These calculated values have been blurred a little, so none is exact

Crystal  Symmetry  System  Method  Remark  Result
cuprite Cu2O  -  vacant copper site paired with a missing oxygen atom  approximate HSE06  the host may rearrange around v_Cu(0)  binding energy of the pair in charge state 0 -0.39 eV
4H-SiC  P63mc  S_C substitutional defect in the first coordination shell of H at an interstitial site  approximate HSE06  -  neutral binding energy 2.22 eV